Estimates, from a fitted model

Columns: ML-estimated cell parameter c [Å]; ML-estimated formation energy [eV/atom]; ML-estimated Debye temperature [kelvins]; ML-estimated bulk modulus B [GPa]
rhombohedral Al$_{3}$As$_{2}$H$_{6}$O$_{14}$Y (R$\bar{3}$m) 15.82 -2.2 590 93
P4mm TaPbO3 5.26 -2.4 317 138
tetragonal LiAgTe (lithium silver telluride) (P4/nmm) 5.39 -0.62 190 39.9
P4/mmm RbCaAs4Os4 10.84 -0.33 230 72
tetragonal CsGaSe$_{4}$ (cesium gallium selenide) (P4/nbm) 8.67 -0.78 152 17.0
I4/mmm NaFe2Sb2 11.96 -0.15 194 38.3
rhombohedral Al$_{2}$H$_{6}$O$_{18}$P$_{6}$Sr$_{3}$ (R$\bar{3}$) 11.97 -2.4 435 52
rhombohedral AsS$_{2}$Zr$_{2}$ (R$\bar{3}$m) 17.66 -1.6 303 61
trigonal LiMgAlF$_{6}$ (lithium magnesium aluminum fluoride) (P$\bar{3}$1c) 8.52 -3.8 597 82
tetragonal As$_{4}$Be$_{2}$GeSi (I$\bar{4}$) 10.48 -0.24 428 81
rhombohedral Sr$_{3}$DyLuO$_{6}$ (strontium dysprosium lutetium oxide) (R$\bar{3}$c) 15.89 -3.4 369 108
trigonal H$_{6}$K$_{2}$O$_{6}$Pd (P$\bar{3}$) 5.35 -1.2 353 34.1
hexagonal As$_{4}$ClHO$_{6}$ (P6/mmm) 7.34 -1.2 249 22.3
hexagonal Mn$_{4}$RuGe$_{3}$ (manganese ruthenium germanide) (P6$_{3}$/mcm) 4.667 -0.24 362 98
hexagonal Al$_{0.09}$Zn$_{0.91}$O (aluminum zinc oxide) (P6$_{3}$mc) 7.53 -2.0 447 144
hexagonal Nb$_{2}$Sb (niobium antimonide) (P$\bar{6}$2c) 4.858 -0.34 310 153
R-3m GeCrO2 18.53 -1.7 477 130
tetragonal KNbCl$_{3.6}$F$_{2.4}$ (P$\bar{4}$c2) 10.68 -2.3 179 12.2
R-3m CBr3 13.93 0.00 126 8.5
tetragonal BeMgP$_{4}$Si$_{2}$ (I$\bar{4}$) 10.24 -0.48 535 90
hexagonal Ca$_{3}$AgOs$_{2}$O$_{9}$ (calcium silver osmium oxide) (P6$_{3}$/mmc) 11.46 -2.0 374 125
rhombohedral Co$_{1.6}$Rh$_{1.4}$Si$_{2}$S$_{2}$ (R$\bar{3}$m) 12.95 -0.61 419 139
I4mm SrIrSi3 9.76 -0.63 339 109
P63/mmc YCu0.3In1.7 6.69 -0.57 270 70
hexagonal Ge$_{2}$V (P6$_{3}$/mmc) 6.46 -0.17 487 132
tetragonal Ti-Hf-Nb-Al compound Ti$_{0.328}$Hf$_{0.492}$Nb$_{0.272}$Al$_{0.908}$ (P4/mmm) 7.13 -0.42 376 121
trigonal I$_{2}$O (P$\bar{3}$m1) 5.95 -0.14 139 17.4
P4/mmm Pd5ZnBi 7.64 -0.35 255 141
hexagonal Sr-Ag-Ni compound SrAgNi (P6$_{3}$/mmc) 8.89 -0.09 209 56
I4/mmm GdGa2Pt5 11.95 -0.8 241 179
tetragonal EuILa$_{2}$Se$_{4}$ (P4/mmm) 12.09 -2.1 194 51
hexagonal BLiO$_{11}$TeV$_{2}$ (P6$_{1}$) 9.01 -2.1 392 43.3